| formula | symmetry | method | plasma energy ħω_p [eV] |
|---|---|---|---|
| BaSmPt₄ | F4̄3m | ML-DFT-r2SCAN | 4.16 |
| Zr3NbRh2 | P4/mmm | ML-DFT-r2SCAN | 4.44 |